Estimates, from a fitted model

# ML-estimated bulk modulus [GPa]; ML-estimated melting point [K]; ML-estimated atomic volume Ω [Å³]; ML-estimated linear expansion coefficient [10⁻⁶ K⁻¹]
P4W2O: 197 1800 14.8 7.3
HfP2O7 (hafnium pyrophosphate): 100 1900 14.2 -2.6
Cd3SO6: 89 1400 13.3 10.2
Fe0.7Mg1.3SiO4: 141 1700 10.5 8.1
Fe0.95Cd0.045Mg0.002Ba0.003CO3: 116 1200 10.0 11.6
Cs2FeTe2: 14.8 1000 42 26.3
LaV2: 68 1300 21 6.8
Ta1.3V0.7H0.94: 194 1700 12.0 7.9
Fe3Bi: 91 1300 15.3 14.2
Pbam EuMn1.8Si0.2O5: 161 1700 11.1 8.6
Ga0.3In0.7Sb: 49.5 820 32 6.1
AsBaFFe: 62 1500 20 16.3
AlCo2Sn: 164 1500 13.3 12.1
LiVO2(WO3): 124 1600 10.7 12.0
K3Ca5Fe2F19: 58 1200 14.5 15.9
V4Co2N: 248 1700 11.4 9.4